Surrogate-model predictions

A nearest-neighbor pair of a Na interstitial and Lu replacing a Hf atom in polar orthorhombic HfO2 was studied in ML-predicted HSE06 (remark: shallow levels aren't counted), where its (+1/0) level measured from the valence band maximum equals 0.42 eV.
Within ML-predicted HSE06, the first-neighbour pair formed by I substituting for O and substitutional F on the O site in bixbyite In2O3 (remark: shallow levels aren't counted) is found to have a +4/+2 thermodynamic level (from VBM) of 0.28 eV.
N on Si's site next to interstitial Cr in diamond cubic Si (Fd-3m) was studied in estimated HSE06 (remark: shallow levels aren't counted), where its +1/0 level relative to the VBM equals 0.23 eV.
Within surrogate HSE06, the nearest-neighbour pair of a single Na atom replacing Ga and the Mo-on-Ga substitution in wurtzite GaN (P63mc) is found to have a fixed-charge binding energy (q = -1) of 1.17 eV.
Mg replacing a Si atom paired with N at an O site in zircon-type HfSiO4 was studied in ML-predicted HSE06 (remark: shallow levels aren't counted), where its ε(+2/+1) − E_V equals 1.98 eV.
Within ML-estimated HSE06, Sr replacing a Zr atom beside a Nb atom occupying a Zr site in zircon-type ZrSiO4 is found to have a neutral binding energy of 3.23 eV.
The Lu_Al-Ta_Al complex in 2H-AlN was studied in surrogate HSE06 (remark: shallow levels aren't counted), where its 0/-1 thermodynamic level (from VBM) equals 5.27 eV.
The nearest-neighbour configuration of the Mn-on-Si substitution and Ga occupying one Si site in beta-Si3N4 was studied in ML-estimated HSE06, where its binding energy (positive if they attract) (Ga_Si(0) + Mn_Si(+1) → Ga_Si–Mn_Si(+1)) equals 0.29 eV.